According to ML-r²SCAN, a neutral Si vacancy in Sc7Si3 in P312 (Si-rich) has a ΔE$_{f}$ of 3.37 eV.

At the ML-r²SCAN level, neutral $\mathrm{Va_{B}}$ in tau-Ta$_{2}$Co$_{21}$B$_{6}$ (μ_B at the B-rich limit) shows a ΔE$_{f}$ of 1.92 eV.

At the ML-r²SCAN level, Mo2SbS2 in P4/mmm shows a shear modulus μ of 50 GPa.

According to ML-r2SCAN+rVV10 with HSE06 band edges, a Pt$_{3}$Sn (111)/ZrSiO$_{4}$ (101) stack has an n-SBH of 3.47 eV.